Rough figures, taken from calculations and perturbed at random

- monoclinic HfO2, 1NN complex of N on the O sublattice with the S_O substitutional defect: approximate HSE06 (remark: N_O–S_O(+7) has rearranged away from the named sites; N_O–S_O(+7) may not be converged; the host may rearrange around N_O(+6); N_O(+6) may not be converged; S_O(+8) may not be converged; a level of N_O–S_O may be missing) binding energy (positive if they attract) (Fermi level at the host's own trapped hole's level) -2.89 eV